A fitted model's guesses (not calculations):

ML-r2SCAN meta-GGA gives hexagonal Y₃CoGaS₇(101̄0) surface in No. 173 a predicted Eg,surf of 0.47 eV.